Machine-learning estimates, not calculations

compound  space group  system  theory  remark  transition level above valence band (+3/+2) [eV]
monoclinic ZrO2  P21/c  Y on Zr's site next to interstitial Zr  ML-estimated DFT-HSE06  shallow levels aren't counted  3.39